Rough figures, taken from calculations and perturbed at random

## alpha-Al2O3 [R-3c], single O vacancy with substitutional Hf on the Al site as its nearest neighbour
approximate HSE06 results
neutral binding energy: 1.89 eV

## silicon, complex of substitutional Al on the Si sublattice and S in place of one Si atom
approximate HSE06 results
neutral-state association energy: 2.34 eV

## wurtzite GaN [P63mc], nearest-neighbor pair of phosphorus replacing a nitrogen atom and beryllium replacing a gallium atom
approximate HSE06 results
remark: Be_Ga–P_N can rearrange into a lower defect
binding energy (positive if they attract) (Be_Ga(0) + P_N(+1) → Be_Ga–P_N(+1)): 1.69 eV

## m-HfO2, W on the Hf site beside substitutional Lu on the Hf sublattice
approximate HSE06 results
binding energy at E_F = mid-gap: 0.82 eV

## 4H-SiC, O_C substitution paired with an oxygen atom occupying a carbon site
approximate HSE06 results
remark: O_C–O_C(+4) may not be converged
binding energy associated with O_C(+2) + O_C(+2) → O_C–O_C(+4): -1.75 eV

## β-Ga2O3 [C2/m], one Li atom in place of a host Ga atom in the first coordination shell of the Fe-on-Ga substitution
approximate HSE06 results
binding energy (positive if they attract) (Fe_Ga(0) + Li_Ga(+1) → Fe_Ga–Li_Ga(+1)): 0.19 eV